Within ML-DFT-r2SCAN, a neutral technetium monovacancy in CaTc2O4 (Pbcm) (Tc-rich) is found to have a formation energy E_f of 1.6 eV.

the junction between SiGe (Ge fraction 0.5625) and AlAsSb (Sb fraction 0.5625), strained to GaAs (110) was studied in ML-HSE06+SOC (remark: this method failed a lab check), where its valence band offset (Si0.4375Ge0.5625 relative to AlAs0.4375Sb0.5625) equals 0.0 eV.

BaVAgO5 (P4mm) was studied in ML-r2SCAN+U, with HSE06's ε∞, where its static dielectric constant ε_0 equals 11.

Within ML-r2SCAN+rVV10, bilayer ZrTe2 (remark: this method failed a lab check) is found to have a reversible work of separation per unit interface area of 0.32 J/m².

Within ML-DFT-r2SCAN, AgYS2 (R-3m) is found to have a hole effective mass of 0.7 m0.

Within ML-HSE06 on a learned potential's paths, zinc vacancy hopping in ordered Cd0.5Zn0.5Se (R3m) (ion charge: 2, path: the easiest) is found to have a migration barrier of 1.2 eV.

Within ML-DFT-HSE06, Y5Tl3P8 (P-1) is found to have an estimated band gap of 0.4 eV.

Ir12Si5 (10-10) (R32) was studied in ML-BEEF-vdW, on RPBE's structures, where its energy of adsorption E_ad of hydrogen at the BEEF-vdW level equals -0.5 eV.

amorphous Si86Zr14 oxynitride with 20% N was studied in ML-r2SCAN+rVV10 (remark: a learned potential made the glass), where its tensile modulus equals 96 GPa.

Hf2Al3C4 (0001) (P6_3/mmc) was studied in an ML model of the study of adsorption in HSE06 (starting from r2SCAN's structures), where its chlorine adsorption energy calculated with the HSE06 hybrid functional equals -2.5 eV.

Within ML-r2SCAN+rVV10 with HSE06 band edges, monolayer PtSe2 on Fe(100) (remark: this method failed a lab check) is found to have an electron Schottky barrier of 1.2 eV.

Within ML-HSE06+SOC, the junction between Zn0.1875Mg0.8125S0.5625Se0.4375 and GaAsP (P fraction 0.6875), strained to GaAs (110) (remark: this method failed a lab check) is found to have a valence band offset (Zn0.1875Mg0.8125S0.5625Se0.4375 relative to GaAs0.3125P0.6875) of -1.8 eV.

TaGa2Ge2 (I4/mmm) was studied in ML-DFT-r2SCAN, where its Drude plasma energy ħΩ_p equals 5.5 eV.

Within ML-DFT-r2SCAN, a dilute Sn impurity in Cu (Fm-3m) is found to have an enthalpy of dissolution of the solute from its elemental form of 0.5 eV.

ZnB2Se4 (I-4) was studied in ML-DFT-r2SCAN, where its bulk modulus equals 70 GPa.

TiO2 (110) (Cmc2_1) was studied in ML-r2SCAN+rVV10, where its valence band maximum below the vacuum level equals 7.6 eV.